# Neural-network predictions for real and hypothetical materials (not calculations)

amorphous Sc33Ge33Al26Ti8 oxide by an ML model of a learned potential → ρ$_{mass}$ 3.60 g/cm³